Surrogate-model predictions

When the C-Fe pair (C_{O}–Fe_{Al}) in α-Al2O3 is calculated with estimated HSE, the association energy for (C_{O}–Fe_{Al})[+1] from C_{O}[+1] + Fe_{Al}[0] (energy cost of separating the pair) is 1.81 eV. When interstitial Co next to interstitial Mn in zinc-blende GaAs (F-43m) is calculated with ML-HSE, the association energy for neutral defects (energy cost of separating the pair) is 0.35 eV. We ran estimated HSE on As on C's site next to a vacancy of Si in 4H-SiC (P63mc) and found that its association energy for (As_{C}–V_{Si})[-1] from As_{C}[+1] + V_{Si}[-2] (energy cost of separating the pair) is 3.68 eV. We ran ML-estimated HSE on the In-N pair (In_{Hf}–N_{i}) in monoclinic HfO2 (P21/c) and found that its association energy for (In_{Hf}–N_{i})[-2] from In_{Hf}[-1] + N_{i}[-1] (energy cost of separating the pair) is -0.11 eV. When the O-Na pair (O_{Si}–Na_{i}) in α-quartz SiO2 (P3221) is calculated with estimated HSE, the association energy for neutral defects (energy cost of separating the pair) is 5.17 eV. When the Sr-S pair (Sr_{Mo}–S_{i}) in 2H-MoS2 (P63/mmc) is calculated with surrogate HSE (remark: shallow levels aren't counted), the transition level ε(-2/-1) measured from the VBM is 1.1 eV. We ran estimated HSE on As on B's site next to C on B's site in BN (F-43m) (remark: shallow levels aren't counted) and found that its transition level ε(+1/+3) measured from the VBM is 2.68 eV. We ran ML-predicted HSE on O on Ga's site next to W on Ga's site in beta-Ga2O3 (C2/m) (remark: shallow levels aren't counted) and found that its transition level ε(-2/-1) measured from the VBM is 4.04 eV.